Estimated by a model fitted to DFT

When a film of hexagonal YGa2(11-20) on hexagonal NbN(10-11) is calculated with ML-estimated r2SCAN+rVV10, the ideal work of separation (W_sep) is 2.77 J m⁻².
We ran ML-estimated r2SCAN+rVV10 on a film of tetragonal Sn(101) on hexagonal Hf(0001) and found that its ideal work of separation (W_sep) is 2.98 J m⁻².
When a film of C49 ZrSi2(010) on monoclinic Nb2Se3(10-1) is calculated with ML-estimated r2SCAN+rVV10, the ideal work of separation (W_sep) is 1.88 J m⁻².
When a film of tetragonal Ni3P(100) on Mn5Si3-type Y5Si3(10-10) is calculated with ML-estimated r2SCAN+rVV10, the ideal work of separation (W_sep) is 3.68 J m⁻².
When Fm-3m Pd(111) on F-43m GaAs(100) is calculated with ML-estimated r2SCAN+rVV10 (remark: this method failed a lab check: work of separation), the ideal work of separation (W_sep) is 2.97 J m⁻².
When a film of hexagonal SrPd5(0001) on rhombohedral MgPdF6(01-12) is calculated with ML-estimated r2SCAN+rVV10 (remark: this method failed a lab check: work of separation), the ideal work of separation (W_sep) is 2.72 J m⁻².
When a film of L12 NbRh3(111) on cubic RbF(100) is calculated with ML-estimated r2SCAN+rVV10 (remark: this method failed a lab check: work of separation), the ideal work of separation (W_sep) is 0.56 J m⁻².
We ran ML-estimated r2SCAN+rVV10 on a film of β′-TaRu(101) on fcc Pd(100) and found that its ideal work of separation (W_sep) is 4.95 J m⁻².
When a film of hexagonal NbN(10-12) on cubic ZnSe2(100) is calculated with ML-estimated r2SCAN+rVV10 (remark: this method failed a lab check: work of separation), the ideal work of separation (W_sep) is 3.29 J m⁻².
We ran ML-estimated r2SCAN+rVV10 on a film of tetragonal Cu2ZnSiTe4(001) on orthorhombic SrSnO3(010) and found that its ideal work of separation (W_sep) is 0.92 J m⁻².
When a film of cubic PtAl(110) on monoclinic TaON(100) is calculated with ML-estimated r2SCAN+rVV10 (remark: this method failed a lab check: work of separation), the ideal work of separation (W_sep) is 1.93 J m⁻².
When a film of trigonal SrZn2P2(0001) on rhombohedral B(01-12) is calculated with ML-estimated r2SCAN+rVV10, the ideal work of separation (W_sep) is 2.12 J m⁻².
When a film of hexagonal Cr2AlC(0001) on rhombohedral Ba3W2O9(01-12) is calculated with ML-estimated r2SCAN+rVV10 (remark: this method failed a lab check: work of separation), the ideal work of separation (W_sep) is 1.17 J m⁻².
We ran ML-estimated r2SCAN+rVV10 on Pm-3m RuAl(110) on P-1 Mg2V2O7(001) (remark: this method failed a lab check: work of separation) and found that its ideal work of separation (W_sep) is 1.33 J m⁻².
When Pnma ZrPtGe(100) on Fm-3m Co2FeAl(100) is calculated with ML-estimated r2SCAN+rVV10, the ideal work of separation (W_sep) is 4.28 J m⁻².
When a film of tetragonal Ti5Se4(110) on β-ThCl4(101) is calculated with ML-estimated r2SCAN+rVV10 (remark: this method failed a lab check: work of separation), the ideal work of separation (W_sep) is 0.64 J m⁻².
When a film of cubic Ca(100) on rhombohedral NaErS2(10-14) is calculated with ML-estimated r2SCAN+rVV10 (remark: this method failed a lab check: work of separation), the ideal work of separation (W_sep) is 1.24 J m⁻².
When a film of B2 TiTc(100) on TiO2(100) [P42/mnm] is calculated with ML-estimated r2SCAN+rVV10 (remark: this method failed a lab check: work of separation), the ideal work of separation (W_sep) is 2.41 J m⁻².
When a film of cubic InSb(111)A on trigonal CaMg2Sb2(0001) is calculated with ML-estimated r2SCAN+rVV10, the ideal work of separation (W_sep) is 0.87 J m⁻².
When a film of cubic SrTiO3(100) on cubic RuS2(100) is calculated with ML-estimated r2SCAN+rVV10, the ideal work of separation (W_sep) is 0.93 J m⁻².
When a film of orthorhombic ScGe2(010) on β-ThCl4(001) is calculated with ML-estimated r2SCAN+rVV10 (remark: this method failed a lab check: work of separation), the ideal work of separation (W_sep) is 0.97 J m⁻².
We ran ML-estimated r2SCAN+rVV10 on a film of hexagonal Tc(10-11) on tetragonal Nb5Se4(100) and found that its ideal work of separation (W_sep) is 2.01 J m⁻².
When a film of cubic Y2Ti2O7(100) on tetragonal ZrO2(001) is calculated with ML-estimated r2SCAN+rVV10, the ideal work of separation (W_sep) is 2.05 J m⁻².
When a film of tetragonal TiAlN2(001) [rock salt (100)] on tetragonal ZrAl3(001) is calculated with ML-estimated r2SCAN+rVV10, the ideal work of separation (W_sep) is 3.33 J m⁻².